Surrogate-model predictions

ML-predicted r2SCAN+rVV10 gives CoSi(111) [P2$_1$3] grown on MgI$_2$(0001) [P-3m1] (remark: this method failed a lab check: work of separation) an interfacial work of separation of 0.47 J m-2.

ML-predicted r2SCAN+rVV10 predicts that YCuS$_2$(100) [Pnma] grown on LaSF(001) [P4/nmm] has an interfacial work of separation of 0.89 J m-2.

ML-predicted r2SCAN+rVV10 gives P4/mmm TiAl(110) on P-43m Cu3NbSe4(100) (remark: this method failed a lab check: work of separation) an interfacial work of separation of 1.54 J m-2.

ML-predicted r2SCAN+rVV10 predicts that Ge$_4$As$_2$Te$_7$(0001) [R-3m] grown on GaGeTe(0001) [R-3m] has an interfacial work of separation of 0.29 J m-2.

ML-predicted r2SCAN+rVV10 predicts that PtGe$_2$(010) [Pnnm] grown on Ru$_2$Si(100) [Pnma] has an interfacial work of separation of 3.62 J m-2.

ML-predicted r2SCAN+rVV10 gives TiGe$_2$(010) [Fddd] grown on TiSe$_2$(0001) [P-3m1] an interfacial work of separation of 0.63 J m-2.

ML-predicted r2SCAN+rVV10 predicts that Ir$_4$Si$_5$(001) [P2$_1$/m] grown on PdSi(011) [Pnma] has an interfacial work of separation of 3.23 J m-2.

ML-predicted r2SCAN+rVV10 predicts that Im-3m V(100) on Cmce KO(010) (remark: this method failed a lab check: work of separation) has an interfacial work of separation of 0.54 J m-2.

ML-predicted r2SCAN+rVV10 predicts that Ca$_2$Al$_2$O$_5$(010) [Ima2] grown on Na$_2$Te(110) [Fm-3m] has an interfacial work of separation of 1.12 J m-2.

ML-predicted r2SCAN+rVV10 gives P63/mmc CrSb(10-10) on P6/mmm ThNi2(0001) an interfacial work of separation of 3.24 J m-2.

ML-predicted r2SCAN+rVV10 predicts that Mo(100) [Im-3m] grown on IrO$_2$(100) [P4$_2$/mnm] has an interfacial work of separation of 4.85 J m-2.

ML-predicted r2SCAN+rVV10 gives MoSi$_2$(101) [I4/mmm] grown on HoRh(111) [Pm-3m] an interfacial work of separation of 3.97 J m-2.

ML-predicted r2SCAN+rVV10 gives Pd(111) [Fm-3m] grown on SiO$_2$(10-11) [P3$_2$21] (remark: this method failed a lab check: work of separation) an interfacial work of separation of 2.01 J m-2.

ML-predicted r2SCAN+rVV10 gives P63/mmc Tc(10-11) on P-4m2 AlGaAs2(100) [zincblende (110)] (remark: this method failed a lab check: work of separation) an interfacial work of separation of 2.96 J m-2.

ML-predicted r2SCAN+rVV10 predicts that Tl(0001) on NbN(001) (rock salt structure) (remark: this method has passed no lab check, and failed one on pairs that react) has an interfacial work of separation of 1.05 J m-2.

ML-predicted r2SCAN+rVV10 gives P63/mmc Ta2AlC(0001) on Pnma MoO3(100) (remark: this method failed a lab check: work of separation) an interfacial work of separation of 3.36 J m-2.

ML-predicted r2SCAN+rVV10 predicts that Sr$_2$Ta$_2$O$_7$(010) [Cmcm] grown on RbGeI$_3$(100) [Pm-3m] has an interfacial work of separation of 0.34 J m-2.

ML-predicted r2SCAN+rVV10 predicts that SrMg$_2$N$_2$(10-11) [P-3m1] grown on LiCl(100) [Fm-3m] has an interfacial work of separation of 0.64 J m-2.

ML-predicted r2SCAN+rVV10 predicts that Mg$_4$Nb$_2$O$_9$(0001) [P-3c1] grown on Bi$_2$TeO$_6$(110) [Cmce] has an interfacial work of separation of 1.47 J m-2.

ML-predicted r2SCAN+rVV10 gives CaP(10-10) [P-62m] grown on BaB$_2$Se$_6$(001) [Cmce] an interfacial work of separation of 0.75 J m-2.

ML-predicted r2SCAN+rVV10 gives Ni(100) [Fm-3m] grown on Ta$_5$Si$_3$(211) [I4/mcm] an interfacial work of separation of 4.84 J m-2.

ML-predicted r2SCAN+rVV10 gives HoNiSb(110) [F-43m] grown on Gd$_3$NbO$_7$(100) [Cmcm] an interfacial work of separation of 1.62 J m-2.

ML-predicted r2SCAN+rVV10 predicts that La$_2$Pd$_2$O$_5$(110) [P4$_2$/m] grown on Sr$_3$P$_2$O$_8$(0001) [R-3m] has an interfacial work of separation of 1.15 J m-2.

ML-predicted r2SCAN+rVV10 predicts that Fd-3m ZrMo2(111) on P63mc BeO(0001)A (remark: this method failed a lab check: work of separation) has an interfacial work of separation of 2.91 J m-2.

ML-predicted r2SCAN+rVV10 predicts that ZrTe$_5$(010) [Cmcm] grown on GaAs(111)A [F-43m] (remark: this method failed a lab check: work of separation) has an interfacial work of separation of 0.5 J m-2.

ML-predicted r2SCAN+rVV10 predicts that BaPbO$_3$(121) [Imma] grown on CsAu(110) [Pm-3m] has an interfacial work of separation of 0.76 J m-2.

ML-predicted r2SCAN+rVV10 gives TaN(10-10) [P-6m2] grown on YPO$_4$(100) [I4$_1$/amd] (remark: this method failed a lab check: work of separation) an interfacial work of separation of 0.63 J m-2.

ML-predicted r2SCAN+rVV10 predicts that P6/mmm LaZn5(0001) on Pnma YAlO3(110) (remark: this method failed a lab check: work of separation) has an interfacial work of separation of 1.35 J m-2.

ML-predicted r2SCAN+rVV10 predicts that Rh(100) [Fm-3m] grown on Ti$_8$C$_5$(01-12) [R-3m] has an interfacial work of separation of 4.75 J m-2.

ML-predicted r2SCAN+rVV10 gives CrBr$_3$(0001) [R-3] grown on TiO$_2$(101) [P4$_2$/mnm] an interfacial work of separation of 0.25 J m-2.

ML-predicted r2SCAN+rVV10 predicts that Ru(0001) [P6$_3$/mmc] grown on FeAl$_6$(001) [Cmcm] has an interfacial work of separation of 4.6 J m-2.

ML-predicted r2SCAN+rVV10 gives Pd(001) in contact with Mo$_2$C(101) (remark: this method has passed no lab check, and failed one on pairs that react) an interfacial work of separation of 4.04 J m-2.